Crystal; Symmetry; Method; Poisson ratio
Zr-Ga-In compound ZrGa2In; P4/mmm, tetragonal; ML-DFT-r2SCAN; 0.343
Ti-Ni-Pd compound Ti2Ni3Pd3; P3m1, trigonal; ML-DFT-r2SCAN; 0.317
silver mercury gallium sulfide (AgHg2GaS4); I-4, tetragonal; ML-DFT-r2SCAN; 0.377
PbTeSe; C2/m, monoclinic; ML-r²SCAN+rVV10; 0.326
IrAsS4; C2/m, monoclinic; ML-r²SCAN+rVV10; 0.212
Hf-Sc-Au compound HfSc3Au2; P4mm, tetragonal; ML-DFT-r2SCAN; 0.303
Ca2In6Ga21Sn6Rh4; I-42d, tetragonal; ML-DFT-r2SCAN; 0.306
La-Cu-Au compound LaCu5Au7; Cmmm, orthorhombic; ML-DFT-r2SCAN; 0.393
Mn2AgGa; Fm-3m; ML-DFT-r2SCAN; 0.349
Sc5ZnBi2Mo10P8; R32, rhombohedral; ML-DFT-r2SCAN; 0.285
sodium gallium oxide (NaGaO2); R-3m, rhombohedral; ML-DFT-r2SCAN; 0.244
barium titanium ruthenium silicide (BaTiRuSi2); I-4m2, tetragonal; ML-DFT-r2SCAN; 0.280
calcium arsenide (CaAs); Pmm2, orthorhombic; ML-DFT-r2SCAN; 0.233
Ga5P3Se3; C2/m; ML-r²SCAN+rVV10; 0.238
CaSi(PO4)2; C2/m, monoclinic; ML-DFT-r2SCAN; 0.203
titanium zinc carbide (Ti3ZnC4); Pm-3m, cubic; ML-DFT-r2SCAN; 0.238